Task: estimate the ML-r2SCAN result for In4SnS8 [F-43m].
Answer: ΣI_IR 5206 km/mol

Task: estimate the ML-r²SCAN+U and PBEsol+U result for K3Ba2Lu2VO9 [P42mc].
Answer: ΣI_IR 12865 km/mol

Q: What does ML-r²SCAN+U and HSE06 give for Sr4Hf3Ni2O12 [C2/m]?
A: The ΣI_IR is 18570 km/mol.

Q: What does ML-r²SCAN+rVV10 and r²SCAN give for Cs2PdCl4 [P4/mmm]?
A: The ΣI_IR is 386 km/mol.

Q: What does ML-r2SCAN give for SrScOF3 [P21/c]?
A: The ΣI_IR is 2801 km/mol.

Q: What does ML-r²SCAN+rVV10 and r²SCAN give for Hf2OS3 [P-3m1]?
A: The ΣI_IR is 4824 km/mol.

Q: What does ML-r2SCAN give for KGaSiTe4 [P21]?
A: The ΣI_IR is 1169 km/mol.

Task: estimate the ML-r²SCAN+rVV10 and r²SCAN result for Ca2SiTe2Se2 [P21/m].
Answer: ΣI_IR 2055 km/mol

Q: What does ML-r2SCAN give for CuCd2InS4 [I-42m]?
A: The ΣI_IR is 2000 km/mol.

Task: estimate the ML-r2SCAN result for Ca7I12F2 [P-1].
Answer: ΣI_IR 4191 km/mol

Q: What does ML-r²SCAN+rVV10 and r²SCAN give for Mg(BCl4)2 [C2/c]?
A: The ΣI_IR is 3165 km/mol.

Q: What does ML-r²SCAN+rVV10 and PBEsol+U give for LiCoInTe3 [Cm]?
A: The ΣI_IR is 847 km/mol.

Q: What does ML-r²SCAN+rVV10 and r²SCAN give for Al4SbAs3 [P-43m]?
A: The ΣI_IR is 2788 km/mol.

Task: estimate the ML-r2SCAN result for AgAcF4 [P4/mmm].
Answer: ΣI_IR 1429 km/mol

Q: What does ML-r2SCAN give for Sc2(SO4)3 [C2/c]?
A: The ΣI_IR is 17480 km/mol.

Task: estimate the ML-r2SCAN result for NbPO5 [Pnma].
Answer: ΣI_IR 14382 km/mol